Estimated by a model fitted to DFT

Within ML-predicted r²SCAN+rVV10, tetragonal TaP(101) on rhombohedral Ba₃As₂O₈(0001) (remark: this method failed a lab check: work of separation) is found to have a work of separation (WoS) of 0.4 J/m².
hexagonal WSe₂(0001) on rhombohedral Sr₂NBr(0001) was studied in ML-predicted r²SCAN+rVV10, where its work of separation (WoS) equals 0.2 J/m².
Within ML-predicted r²SCAN+rVV10, cubic AuZn(111) on NiAs-type RhTe(101̄0) is found to have a work of separation (WoS) of 1.5 J/m².
Within ML-predicted r²SCAN+rVV10, I-42m Cu2ZnSiTe4(103) on P63mc InN(10-10) is found to have a work of separation (WoS) of 1 J/m².
cubic PdCu₃(100) on ferroelectric orthorhombic HfO₂(100) was studied in ML-predicted r²SCAN+rVV10 (remark: this method failed a lab check: work of separation), where its work of separation (WoS) equals 1.3 J/m².
Within ML-predicted r²SCAN+rVV10, CsCl-type PrHg(110) on cubic SiC₂N₄(110) (remark: this method failed a lab check: work of separation) is found to have a work of separation (WoS) of 1.1 J/m².
Within ML-predicted r²SCAN+rVV10, Ag(111) on an Al-terminated LiAlO₂(101) substrate (remark: this method failed a lab check: a work of adhesion's change between two substrates) is found to have an interfacial cleavage energy of 0.9 J/m².
Within ML-predicted r²SCAN+rVV10, cubic MgAu(110) on tetragonal ZrO₂(001) (remark: this method failed a lab check: work of separation) is found to have a work of separation (WoS) of 1.1 J/m².
Within ML-predicted r²SCAN+rVV10, β-W(111) on hexagonal LaCu₂(0001) is found to have a work of separation (WoS) of 4.5 J/m².
Within ML-predicted r²SCAN+rVV10, cubic Pd₃Sn(100) on orthorhombic YSi(010) is found to have a work of separation (WoS) of 3.2 J/m².
Within ML-predicted r²SCAN+rVV10, hexagonal LiPd(101̄0) on tetragonal W₂B(001) is found to have a work of separation (WoS) of 4.1 J/m².
Within ML-predicted r²SCAN+rVV10, Fm-3m LaBi(100) on Fd-3m Si(111) (remark: this method failed a lab check: work of separation) is found to have a work of separation (WoS) of 1.7 J/m².
Pa-3 PdSb2(111) on P6222 NbSi2(0001) was studied in ML-predicted r²SCAN+rVV10, where its work of separation (WoS) equals 2.9 J/m².
Within ML-predicted r²SCAN+rVV10, Fm-3m Yb(111) on Fm-3m AgCl(100) (remark: this method failed a lab check: work of separation) is found to have a work of separation (WoS) of 1.6 J/m².
Within ML-predicted r²SCAN+rVV10, D022 NbGa₃(112) on B2 ErMg(110) is found to have a work of separation (WoS) of 2.6 J/m².
Within ML-predicted r²SCAN+rVV10, tetragonal TiGa₃(112) on rutile IrO₂(100) is found to have a work of separation (WoS) of 3.7 J/m².
Within ML-predicted r²SCAN+rVV10, tetragonal Ta₃B₂(110) on cubic Sc₃InN(110) is found to have a work of separation (WoS) of 3.1 J/m².
F-43m NiMnSb(110) on Aea2 Si2CN4(100) was studied in ML-predicted r²SCAN+rVV10 (remark: this method failed a lab check: work of separation), where its work of separation (WoS) equals 1.3 J/m².
hexagonal Cd(0001) on tetragonal Nb₄O₅(100) was studied in ML-predicted r²SCAN+rVV10, where its work of separation (WoS) equals 2 J/m².
hexagonal Zr₅Al₃C(0001) on monoclinic As₂Te₃(001) was studied in ML-predicted r²SCAN+rVV10 (remark: this method failed a lab check: work of separation), where its work of separation (WoS) equals 2.9 J/m².
marcasite-type OsSb₂(101) on orthorhombic KO(010) was studied in ML-predicted r²SCAN+rVV10, where its work of separation (WoS) equals 0.9 J/m².
CsCl-type TbZn(100) on monoclinic Hf₂Te(001) was studied in ML-predicted r²SCAN+rVV10, where its work of separation (WoS) equals 2 J/m².
Within ML-predicted r²SCAN+rVV10, hexagonal Ta₂GaC(0001) on hexagonal MnSb(101̄0) is found to have a work of separation (WoS) of 3 J/m².
Within ML-predicted r²SCAN+rVV10, Cmcm YGe3(021) on Fm-3m TbN(100) (remark: this method failed a lab check: work of separation) is found to have a work of separation (WoS) of 1.4 J/m².